Read every value below as a machine-learned estimate of what the stated method would give, not as a calculation or measurement. Some random noise has been added.

For an interface holding boron at 8.4 atoms per nm² between Pt(111) and InTaO₄(-111) (remark: not checked against measurements), we find the ML-estimated DFT (r2SCAN) interfacial work of separation to be 1.2 J/m^2.
We report the ML-estimated r2SCAN+rVV10 impurity-modified work of separation for RuAl(110) on MoC(10-10) with boron at 3/4 monolayer coverage trapped beneath the film (remark: this method has passed no lab check, and failed one on pairs that react) as 3.8 J/m^2.
According to ML-estimated r2SCAN+rVV10, the interfacial work of separation (both surfaces relaxed, impurity retained by the one that binds it more strongly) for the RuAl(110)-on-TaB(111) interface carrying boron at 6.9 atoms per nm² (remark: this method has passed no lab check, and failed one on pairs that react) equals about 4.6 J/m^2.
At the ML-estimated DFT (r2SCAN) level, the impurity-modified work of separation for the Bi(0001)-on-Al-terminated Nb₂AlC(0001) interface carrying an amount of chlorine equivalent to 2.29 ML (remark: not checked against measurements) is about 0.37 J/m^2.
In ML-estimated r2SCAN+rVV10, the relaxed interfacial work of separation associated with Pd(111) on MoB(112) with 7.8 atoms of carbon per square nanometre between them (remark: this method has passed no lab check, and failed one on pairs that react) is 3.2 J/m^2.
For Rh(111) deposited over carbon at a dose of 1.2e15 cm^-2 on LaPO₄(010) (remark: this method failed a lab check: a work of adhesion's change between two substrates), the relaxed work of separation (cost per unit area of detaching the film, with the impurity on the more favourable face) at the ML-estimated r2SCAN+rVV10 level of theory is 0.23 J/m^2.
Density functional theory with ML-estimated r2SCAN+rVV10 puts the interfacial work of separation (both surfaces relaxed, impurity retained by the one that binds it more strongly) for SnO₂(101) coated with Ag(001), with carbon at 12.9 atoms per nm² at the boundary (remark: this method failed a lab check: a work of adhesion's change between two substrates) at 0.79 J/m^2.
The ML-estimated r2SCAN+rVV10 number for the interfacial work of separation (both surfaces relaxed, impurity retained by the one that binds it more strongly) of the Zn(0001)/rutile-structured SiO₂(100) junction incorporating sulfur at a coverage of 0.60 ML (remark: this method failed a lab check: a work of adhesion's change between two substrates) is 0.3 J/m^2.
The ML-estimated r2SCAN+rVV10 data give the interfacial work of separation for the Nb(110)/HfSiO₄(101) interface after the addition of 1.3e15 hydrogen atoms per square centimetre (remark: this method failed a lab check: a work of adhesion's change between two substrates) as 1.2 J/m^2.
For the interfacial work of separation (both surfaces relaxed, impurity retained by the one that binds it more strongly) for Ga(010)/4H-structured SiC(11-20) with hydrogen at a dose of 1.1e15 cm^-2 between film and substrate (remark: not checked against measurements), the ML-estimated DFT (r2SCAN) value is 0.8 J/m^2.
Applied to a layer of Os(0001) on a substrate of VB(111) with an amount of hydrogen equivalent to 0.31 ML sandwiched between them (remark: this method has passed no lab check, and failed one on pairs that react), ML-estimated r2SCAN+rVV10 gives the separation energy per unit area (after relaxation, impurity kept on the side that minimizes the energy) as about 4.3 J/m^2.
Applied to the Y(0001)/MgO(001) interface with nitrogen at 1.56 monolayer coverage (remark: not checked against measurements), ML-estimated DFT (r2SCAN) gives the relaxed work of separation (impurity left on the energetically preferred surface) as 0.1 J/m^2.
For the relaxed work of separation (impurity left on the energetically preferred surface) for Ni(111) on NiGe(210) with 5.0e14 boron atoms per square centimetre trapped beneath the film (remark: not checked against measurements), the ML-estimated DFT (r2SCAN) value is 2.78 J/m^2.
Q: What is the ML-estimated r2SCAN+rVV10 relaxed separation work for the Mg(0001)/ZrC(001) stack with titanium at 5.8 atoms per nm² between the layers (remark: this method has passed no lab check, and failed one on pairs that react)? A: about 1.4 J/m^2.
Our ML-estimated r2SCAN+rVV10 estimate of the interfacial work of separation (both surfaces relaxed, impurity retained by the one that binds it more strongly) for the Au(111)/BaSO₄(100) boundary decorated with carbon at a coverage of 0.47 ML (remark: this method failed a lab check: a work of adhesion's change between two substrates) is 0.63 J/m^2.
We consider an overlayer of Tl(0001) on Mo₂C(110) with titanium impurities at 8.4e14 cm⁻² at the buried interface (remark: not checked against measurements), for which the ML-estimated DFT (r2SCAN) relaxed interfacial work of separation is about 1.9 J/m^2.
